Estimates for ideal, clean interfaces

Cmcm ZrSi2(010) on P42/n Zr3Si(100); ML-r2SCAN+rVV10; work of separation 3.52 J/m²